Machine-learning estimates:

At the ML-r2SCAN+rVV10 level, Y (0001)/Hf-terminated orthorhombic perovskite-type SrHfO3 (010) (remark: this method failed a lab check) shows a separation work of 2.0 J/m^2.